Estimated by a model fitted to DFT

{"formula": "monoclinic strontium pyroborate (001)/rhombohedral Ba2BiSbO6(11-20) interface", "xc": "ML-r²SCAN+rVV10", "interfacial work of separation [J m-2]": 0.7}